Values estimated by a neural network for known or invented materials (not calculations):

Li2Zn2O9S2 [#77] by ML-r2SCAN shifted to the HSE06 gap => direct absorption at 589 nm 0.0 per μm
Fe2AlBaN3 [#5] by ML-r2SCAN+SOC => valence spin splitting 2.15 meV